Values estimated by a neural network for known or invented materials (not simulated directly)

C16H16ClF3O2 (P21)
functional: ML-r2SCAN+rVV10
effective hole mass: 13.5 m₀

Sr2UO2(PO4)2 (P-1)
functional: ML-r2SCAN meta-GGA
effective hole mass: 8.1 m₀

Na2ZnSi4O10 (C2/c)
functional: ML-r2SCAN meta-GGA
effective hole mass: 8.1 m₀

Y2SnO2Se3 (Pnma)
functional: ML-r2SCAN meta-GGA
effective hole mass: 0.88 m₀

CsRbH2PtC2 (C2/m)
functional: ML-r2SCAN meta-GGA
effective hole mass: 1.20 m₀

LaBi2O4Br (P21/c)
functional: ML-r2SCAN meta-GGA
effective hole mass: 1.89 m₀

Ba5SrTa4Ga2O18 (P-1)
functional: ML-r2SCAN meta-GGA
effective hole mass: 1.43 m₀

Sb2AlFeS6 (R3)
functional: ML-r2SCAN meta-GGA
effective hole mass: 1.32 m₀